Learned estimates of DFT results for materials that may not exist (not simulated directly):

Crystal & Space group & Functional & Estimated E$_g$ [eV] \\
\hline
Mn$_2$HfTaO$_8$ & Cmmm, no. 65 & ML-DFT-HSE06 & 0.00 \\